Estimated by a model fitted to DFT

formula; space group; system; functional; remark; result
diamond cubic Si; Fd-3m; extra, interstitial carbon atom next to a lithium interstitial; surrogate HSE06; shallow levels aren't counted; depth of the 0/-1 level below the CBM 0.09 eV
hexagonal La2O3; -; Mo on La's site next to Re on La's site; ML-estimated HSE06; -; reaction energy gain for Mo_La(-2) + Re_La(-2) → Mo_La–Re_La(-4) 0.68 eV
cubic BN; -; Ca on B's site next to Ca on B's site; surrogate HSE06; shallow levels aren't counted; E(0/-1) − E_VBM 1.51 eV
HfZrO4; Pc; 1NN complex of substitutional W on the Zr site with the Na_i defect, an ordered alloy; ML-estimated HSE06; -; binding energy of the -3 complex 1.12 eV
monoclinic HfO2; P21/c; Li_Hf substitutional defect with Zr on the Hf sublattice as its nearest neighbour; estimated HSE06; shallow levels aren't counted; ε(+1/0) above the valence band maximum 0.67 eV
AlAs; F-43m; C migration by the interstitial mechanism, zinc-blende, charge +2; surrogate r2SCAN; -; long-range migration barrier 0.92 eV
tetragonal SrTiO3; -; nearest-neighbour configuration of the Fe interstitial and one Cl atom in place of a host O atom; ML-estimated HSE06; shallow levels aren't counted; thermodynamic charge transition level (+3/+2) from the valence band 1.63 eV
ZnS; F-43m; Be migration by the interstitial mechanism, zinc-blende, charge +2; ML-estimated r2SCAN; -; migration barrier 0.81 eV
CuAu-I ordered InGaAs2; P-4m2; Zn occupying one In site adjacent to substitutional Mo on the In site, an ordered alloy; estimated HSE06; -; binding energy associated with Mo_In(+1) + Zn_In(-1) → Mo_In–Zn_In(0) 0.23 eV
YF3; -; Br substituting F and migrating via a F vacancy with charge -1, orthorhombic; ML-predicted r2SCAN; -; migration energy 2.82 eV
rutile TiO2; -; complex of copper on the titanium site and fluorine in place of one oxygen atom; ML-estimated HSE06; -; association energy for Cu_Ti(0) + F_O(+1) → Cu_Ti–F_O(+1) 0.28 eV
sphalerite-type CdTe; -; Ag at a Cd site paired with Ni replacing a Cd atom; ML-estimated HSE06; shallow levels aren't counted; transition level above valence band (0/-1) 0.19 eV
α-quartz SiO2; -; Ge occupying one Si site paired with substitutional Nb on the Si site at nearest-neighbour distance; ML-HSE06; shallow levels aren't counted; distance of the -1/-2 level below the conduction band 0.1 eV
β-Ga2O3; -; Y interstitial in the +3 charge state; ML-r2SCAN; -; energy barrier for diffusion (excluding formation) 1.13 eV
bixbyite In2O3; Ia-3; single W atom replacing In with the O monovacancy as its nearest neighbour; surrogate HSE06; -; neutral-state association energy 0.15 eV
GaN; P63mc; interstitial Ta diffusion, wurtzite, charge +1; ML-predicted r2SCAN; -; migration energy 1.33 eV